Approximate values: calculated results with some random noise added.

For F incorporated on the O sublattice neighboring La incorporated on the Hf sublattice in HfO2 (No. 29) (remark: the host may rearrange around F_O–La_Hf(+2)), approximate PBE0 gives the double donor level (+2/+1) above Ev as about 0.92 eV.
For the acceptor level (0/-1) above Ev of C on N's site next to Y on Al's site in wurtzite AlN (P63mc), approximate r²SCAN yields 2.22 eV.
The approximate HSE result for the donor level (+1/0) above Ev of Si incorporated on the Ga sublattice neighboring a Ga vacancy in zinc-blende GaP (No. 216) (remark: Si_Ga–v_Ga can rearrange into a lower defect) is 0.5 eV.
The approximate HSE result for the donor level (+1/0) above Ev of In incorporated on the Hf sublattice in monoclinic HfO2 (remark: the host may rearrange around In_Hf(+1)) is about -0.1 eV.
Note that the approximate r²SCAN triple donor level (+3/+2) above Ev for P incorporated on the Si sublattice neighboring a C vacancy in 4H-SiC (No. 186) is 0.11 eV.
Density functional theory with approximate PBE0 puts the donor level (+1/0) above Ev for Hf incorporated on the Al sublattice neighboring a N vacancy in wurtzite AlN at 3.90 eV.
The table lists the approximate PBE0 acceptor level (0/-1) above Ev for Mg incorporated on the Hf sublattice neighboring N incorporated on the O sublattice in o-HfO2 (No. 29) (remark: the host may rearrange around Mg_Hf–N_O(0); Mg_Hf–N_O(-1) has rearranged away from the named sites; the host may rearrange around Mg_Hf–N_O(-1)) as 2.86 eV.
We report the approximate HSE acceptor level (0/-1) above Ev for C incorporated on the O sublattice in hexagonal La2O3 (No. 164) as 3.1 eV.
For a Si vacancy neighboring the O interstitial in beta-Si3N4 (No. 176) (remark: v_Si–O_i(0) can rearrange into a lower defect; v_Si–O_i(-1) can rearrange into a lower defect; v_Si–O_i can rearrange into a lower defect), the acceptor level (0/-1) above Ev at the approximate r²SCAN level of theory is about 0.64 eV.
The transition level (0/-2) above Ev for a vacancy of Hf next to a vacancy of O in HfO2 (Pca21) (remark: the host may rearrange around v_Hf–v_O(0)), according to approximate PBE0, is about 2.2 eV.
Q: What is the approximate HSE transition level (-4/-5) above Ev for W on Hf's site next to Y on Hf's site in HfZrO4 (Pc, an ordered alloy) (remark: some electrons of W_Hf–Y_Hf(-4) may be the host's own; some electrons of W_Hf–Y_Hf(-5) may be the host's own; W_Hf–Y_Hf(-5) may not be converged)? A: 5.70 eV.
Checked the approximate r²SCAN transition level (+2/0) above Ev for Sn incorporated on the Ga sublattice neighboring Zr incorporated on the Ga sublattice in beta-Ga2O3 (No. 12) (remark: at or just beyond a band edge in HSE06) and got 3.92 eV.
